ML-RPBE gives a (10-11)-oriented surface of UPdGe (P-6m2) a N adsorption energy (RPBE) of -1.48 eV. ML-r2SCAN+rVV10 predicts that Mg19VGeSe6S15 (I4/m) has a shear modulus G of 54 GPa. ML-r²SCAN predicts that a (10-10)-oriented surface of MnCoSi (P6_3/mmc) has a γ_surf of 2.16 J m⁻². ML-r²SCAN gives a neutral N vacancy in Hf6SiN5 (C2/m) (N-rich) a defect formation enthalpy ΔH_f of 3.06 eV. ML-r²SCAN gives Ca5Ir2O8 (P4_2/nnm) (at 300 K) a κ_L (isotopically pure) of 4.4 W/m-K. an ML model of the study of a defect (r2SCAN+rVV10, against HSE06's band edges) predicts that P on S's site in Rb6S5F2 (P1) (remark: further charges may be stable) has a ΔE_f of the defect at midgap under optimal growth conditions for its formation of 2.36 eV. ML-r²SCAN gives Na9Li2Al8Fe4AgO24 (P-1) an estimated VBM–CBM gap of 1.87 eV. ML-r²SCAN gives TaMo2C2 (Pnma) a formation energy per atom of -0.29 eV/atom.